Machine-learning estimates, not calculations

Compound & Space group & System & Functional & Result \\
\hline
germanium & - & 1NN complex of one Ba atom in place of a host Ge atom with Bi at a site normally held by Ge & surrogate HSE06 & binding energy (positive if they attract) (Fermi level at the conduction band's bottom) 0.78 eV \\
HfZrO4 & Pc & B_Zr substitutional defect immediately neighbouring an interstitial Na atom, an ordered alloy & estimated HSE06 & complex binding energy, B_Zr(-3) + Na_i(+1) → B_Zr–Na_i(-2) 1.73 eV \\